Throughout this document, values are a machine-learned model's estimates of what the named functional would produce, not calculations or measurements. Some random noise has been added.

Entry for interstitial Zr directly beside one As atom in place of a host C atom in 3C-SiC: ML-predicted HSE06 binding energy (separated minus paired, all defects neutral) = 0.6 eV.
Question: For the nearest-neighbour pair of a single H atom replacing Se and Pt at an interstitial site in zinc-blende ZnSe, what is the neutral complex binding energy in ML-predicted HSE06? Answer: about 3.2 eV.
Here the neutral-pair binding energy (positive when the pair is more stable than its separate neutral parts) for an interstitial Nb atom as a nearest neighbour of the C_i defect in 3C-SiC is given by ML-predicted HSE06 as 2.3 eV.
The ML-predicted HSE06 functional places the pair binding energy (neutral charge states, negative if unbound) for interstitial Na and the Ta interstitial in adjacent positions in the tetragonal SrTiO3 lattice at 0.6 eV.
This section concerns anatase TiO2 containing the Cl_O substitutional defect and W substituting for Ti as nearest neighbours, whose pairing energy (isolated neutral defects minus neutral pair, positive if bound) in ML-predicted HSE06 is about 2.5 eV.
Within ML-predicted HSE06, the pair binding energy (energy of the isolated neutral defects minus that of the neutral pair) for the first-neighbour pair formed by a single Pd atom replacing Zr and the O vacancy in zircon, ZrSiO4 comes to 5.2 eV.
The predicted pair stabilization energy (energy saved by combining two neutral defects into a neutral complex) for monolayer MoS2 containing one Br atom in place of a host S atom and Pt on the Mo sublattice as nearest neighbours, using ML-predicted HSE06, is 2.5 eV.
The neutral binding energy (referenced to the two isolated neutral defects, positive if pairing is favoured) for an extra B atom between lattice sites in the first coordination shell of one Ni atom in an interstitial position in In0.5Ga0.5As, with In and Ga in alternate (001) planes (the real alloy is mostly random), according to ML-predicted HSE06, is about 1.19 eV.
The entry for the nearest-neighbour pair of the Cr adatom and Sb at a site normally held by S in monolayer WS2 records the ML-predicted HSE06 pair dissociation energy (energy needed to split the neutral pair into isolated neutral defects) as 1.5 eV.
